Learned estimates of DFT results

Within ML-HSE06 with spin–orbit coupling, GeSn (Sn content 6.25%)/MgSSe (Se content 18.75%), (001) orientation, at the in-plane lattice constant of Ge (remark: this method failed a lab check) is found to have a valence-band edge of Ge$_{0.9375}$Sn$_{0.0625}$ above that of MgS$_{0.8125}$Se$_{0.1875}$ of 2.52 eV.
Within ML-HSE06 with spin–orbit coupling, InAlN (In content 25%)/In$_{0.0625}$Al$_{0.625}$Ga$_{0.3125}$N, (0001) orientation, at the in-plane lattice constant of GaN (remark: this method failed a lab check) is found to have a valence-band edge of In$_{0.25}$Al$_{0.75}$N above that of In$_{0.0625}$Al$_{0.625}$Ga$_{0.3125}$N of 0.16 eV.
SiGe (Ge content 78.125%)/InP, (001) orientation, at the in-plane lattice constant of Al$_{0.125}$Ga$_{0.875}$As was studied in ML-HSE06 with spin–orbit coupling (remark: this method failed a lab check), where its valence-band edge of Si$_{0.21875}$Ge$_{0.78125}$ above that of InP equals 0.65 eV.
Al$_{0.8125}$Ga$_{0.1875}$As$_{0.6875}$P$_{0.3125}$/ZnSeTe (Te content 25%), (001) orientation, at the in-plane lattice constant of AlAs$_{0.8125}$P$_{0.1875}$ was studied in ML-HSE06 with spin–orbit coupling (remark: this method failed a lab check), where its valence-band edge of Al$_{0.8125}$Ga$_{0.1875}$As$_{0.6875}$P$_{0.3125}$ above that of ZnSe$_{0.75}$Te$_{0.25}$ equals -0.07 eV.
InAs/Cd$_{0.6875}$Mg$_{0.3125}$S$_{0.75}$Te$_{0.25}$, (110) orientation, at the in-plane lattice constant of CdSe$_{0.6875}$Te$_{0.3125}$ was studied in ML-HSE06 with spin–orbit coupling (remark: this method failed a lab check), where its valence-band edge of InAs above that of Cd$_{0.6875}$Mg$_{0.3125}$S$_{0.75}$Te$_{0.25}$ equals 0.78 eV.
Within ML-HSE06 with spin–orbit coupling, In$_{0.9375}$Ga$_{0.0625}$As$_{0.25}$P$_{0.75}$/In$_{0.3125}$Al$_{0.5}$Ga$_{0.1875}$As, (110) orientation, at the in-plane lattice constant of InP (remark: this method failed a lab check) is found to have a valence-band edge of In$_{0.9375}$Ga$_{0.0625}$As$_{0.25}$P$_{0.75}$ above that of In$_{0.3125}$Al$_{0.5}$Ga$_{0.1875}$As of -0.09 eV.
Within ML-HSE06 with spin–orbit coupling, GaAs/Si0.96875Sn0.03125 on GaAs(001) (remark: this method failed a lab check) is found to have a valence-band edge of GaAs above that of Si$_{0.96875}$Sn$_{0.03125}$ of 0.04 eV.
GaAs0.9375P0.0625/GaAs0.125P0.875 on GaAs0.125P0.875(001) was studied in ML-HSE06 with spin–orbit coupling (remark: this method failed a lab check), where its valence-band edge of GaAs$_{0.9375}$P$_{0.0625}$ above that of GaAs$_{0.125}$P$_{0.875}$ equals 0.57 eV.
Within ML-HSE06 with spin–orbit coupling, In0.5Ga0.5As0.9375Sb0.0625/Cd0.125Mg0.875S0.4375Se0.5625 on InP(110) (remark: this method failed a lab check) is found to have a valence-band edge of In$_{0.5}$Ga$_{0.5}$As$_{0.9375}$Sb$_{0.0625}$ above that of Cd$_{0.125}$Mg$_{0.875}$S$_{0.4375}$Se$_{0.5625}$ of 1.96 eV.
InGaAs (In content 68.75%)/Al$_{0.5}$Ga$_{0.5}$As$_{0.5625}$Sb$_{0.4375}$, (001) orientation, at the in-plane lattice constant of InP was studied in ML-HSE06 with spin–orbit coupling (remark: this method failed a lab check), where its valence-band edge of In$_{0.6875}$Ga$_{0.3125}$As above that of Al$_{0.5}$Ga$_{0.5}$As$_{0.5625}$Sb$_{0.4375}$ equals -0.09 eV.
Within ML-HSE06 with spin–orbit coupling, Si/SiGe (Ge content 6.25%), (001) orientation, at the in-plane lattice constant of Si (remark: this method failed a lab check) is found to have a valence-band edge of Si above that of Si$_{0.9375}$Ge$_{0.0625}$ of -0.06 eV.
In0.8125Al0.1875As/InAs0.4375P0.5625 on ZnTe(001) was studied in ML-HSE06 with spin–orbit coupling (remark: this method failed a lab check), where its valence-band edge of In$_{0.8125}$Al$_{0.1875}$As above that of InAs$_{0.4375}$P$_{0.5625}$ equals 0.09 eV.
Within ML-HSE06 with spin–orbit coupling, CdMgS (Cd content 12.5%)/MgS, (001) orientation, at the in-plane lattice constant of ZnS$_{0.9375}$Te$_{0.0625}$ (remark: this method failed a lab check) is found to have a valence-band edge of Cd$_{0.125}$Mg$_{0.875}$S above that of MgS of 0.20 eV.
Zn0.1875Cd0.125Mg0.6875S/AlP0.625Sb0.375 on MgS(001) was studied in ML-HSE06 with spin–orbit coupling (remark: this method failed a lab check), where its valence-band edge of Zn$_{0.1875}$Cd$_{0.125}$Mg$_{0.6875}$S above that of AlP$_{0.625}$Sb$_{0.375}$ equals -2.22 eV.
Within ML-HSE06 with spin–orbit coupling, InAlP (In content 87.5%)/In$_{0.25}$Al$_{0.75}$P$_{0.4375}$Sb$_{0.5625}$, (001) orientation, at the in-plane lattice constant of InP (remark: this method failed a lab check) is found to have a valence-band edge of In$_{0.875}$Al$_{0.125}$P above that of In$_{0.25}$Al$_{0.75}$P$_{0.4375}$Sb$_{0.5625}$ of -0.58 eV.
MgS0.875Se0.0625Te0.0625/GaP on InAs(110) was studied in ML-HSE06 with spin–orbit coupling (remark: this method failed a lab check), where its valence-band edge of MgS$_{0.875}$Se$_{0.0625}$Te$_{0.0625}$ above that of GaP equals -1.37 eV.
Within ML-HSE06 with spin–orbit coupling, Hg$_{0.375}$Zn$_{0.625}$S$_{0.125}$Te$_{0.875}$/AlP, (001) orientation, at the in-plane lattice constant of GaAs (remark: this method failed a lab check) is found to have a valence-band edge of Hg$_{0.375}$Zn$_{0.625}$S$_{0.125}$Te$_{0.875}$ above that of AlP of 1.33 eV.
GaAs/ZnSTe (Te content 12.5%), (110) orientation, at the in-plane lattice constant of InAs was studied in ML-HSE06 with spin–orbit coupling (remark: this method failed a lab check), where its valence-band edge of GaAs above that of ZnS$_{0.875}$Te$_{0.125}$ equals 0.68 eV.
AlAs/ZnS0.25Se0.5625Te0.1875 on ZnSe(001) was studied in ML-HSE06 with spin–orbit coupling (remark: this method failed a lab check), where its valence-band edge of AlAs above that of ZnS$_{0.25}$Se$_{0.5625}$Te$_{0.1875}$ equals 0.20 eV.
Within ML-HSE06 with spin–orbit coupling, InAs/Cd0.75Mg0.25S0.5Se0.5 on In0.75Al0.25As(001) (remark: this method failed a lab check) is found to have a valence-band edge of InAs above that of Cd$_{0.75}$Mg$_{0.25}$S$_{0.5}$Se$_{0.5}$ of 1.27 eV.
In$_{0.4375}$Al$_{0.125}$Ga$_{0.4375}$As/In$_{0.875}$Al$_{0.125}$As$_{0.25}$P$_{0.75}$, (001) orientation, at the in-plane lattice constant of InP was studied in ML-HSE06 with spin–orbit coupling (remark: this method failed a lab check), where its valence-band edge of In$_{0.4375}$Al$_{0.125}$Ga$_{0.4375}$As above that of In$_{0.875}$Al$_{0.125}$As$_{0.25}$P$_{0.75}$ equals 0.32 eV.
Within ML-HSE06 with spin–orbit coupling, ZnCdSe (Zn content 37.5%)/In$_{0.1875}$Ga$_{0.8125}$As$_{0.8125}$P$_{0.1875}$, (110) orientation, at the in-plane lattice constant of InP (remark: this method failed a lab check) is found to have a valence-band edge of Zn$_{0.375}$Cd$_{0.625}$Se above that of In$_{0.1875}$Ga$_{0.8125}$As$_{0.8125}$P$_{0.1875}$ of -0.86 eV.
Within ML-HSE06 with spin–orbit coupling, GaAs0.125Sb0.875/Hg0.375Zn0.625Se on GaAs(110) (remark: this method failed a lab check) is found to have a valence-band edge of GaAs$_{0.125}$Sb$_{0.875}$ above that of Hg$_{0.375}$Zn$_{0.625}$Se of 1.37 eV.
Al$_{0.1875}$Ga$_{0.8125}$As$_{0.5}$P$_{0.5}$/Al$_{0.25}$Ga$_{0.75}$As$_{0.5625}$Sb$_{0.4375}$, (001) orientation, at the in-plane lattice constant of InAs was studied in ML-HSE06 with spin–orbit coupling (remark: this method failed a lab check), where its valence-band edge of Al$_{0.1875}$Ga$_{0.8125}$As$_{0.5}$P$_{0.5}$ above that of Al$_{0.25}$Ga$_{0.75}$As$_{0.5625}$Sb$_{0.4375}$ equals -0.18 eV.